Output of a DFT surrogate for real and hypothetical materials.

* orthorhombic Pd2NiNd2 (space group Immm, #71): ML-r2SCAN optical absorption per unit volume of a small spherical particle in water between 700 and 1350 nm 5.23 μm²/μm³
* tetragonal PdTe4 (space group P4/mmm, #123): ML-r2SCAN average interband ε₂ between 800 and 2500 nm 55.8
* orthorhombic PdCaGe2 (space group Cmcm, #63): ML-r2SCAN elastic modulus c12 53 GPa
* tetragonal W3Mn7Y2O19 (space group P42/m, #84): ML-r2SCAN+U estimated dE_g/d ln V 3.77 eV
* trigonal Al2Pt2ScCa (space group P-3m1, #164): ML-r2SCAN heat of formation with spin-orbit effects included -1.07 eV per atom
* Re4AsAu (space group P4/mmm): ML-r2SCAN ε″(633 nm) 28.4
* orthorhombic PtPd3V2 (space group Pmm2, #25): ML-r2SCAN Debye temp. 370 K
* hexagonal AlMg3N3 (space group P63/m, #176): ML-r2SCAN universal elastic anisotropy (A_U) 0.164
* trigonal W6InV6Se17 (space group P-3, #147): ML-r2SCAN DOS at E_F 0.242 per eV per atom
* orthorhombic TeH3SiH3 (space group Pmn21, #31): ML-r2SCAN with spin–orbit coupling spin splitting of the conduction band 9.9 meV
* Fm-3m CaS(100) on I4/mmm Dy2O2Te(101): ML-r2SCAN+rVV10 potential step due to the interface dipole 0.77 eV
* tetragonal Mg3As (space group I4/mmm, #139): ML-r2SCAN lowest unscreened intraband plasma energy over electric-field directions 4.40 eV
* trigonal Cu4CdSb2 (space group P-3m1, #164): ML-r2SCAN imaginary part of the dielectric constant due to interband transitions at 3 eV 14.1
* orthorhombic Na4CrGe2MoO12 (space group Imm2, #44): ML-r2SCAN shifted to the HSE06 gap Abbe coefficient 17.0
* trigonal Co2CaSb15Te16 (space group P3, #143): ML-r2SCAN maximum sphere-projected spin moment 1.61 μ_B
* monoclinic AcKIF3 (space group C2/m, #12): ML-r2SCAN estimated minimum direct band gap with spin-orbit coupling 4.57 eV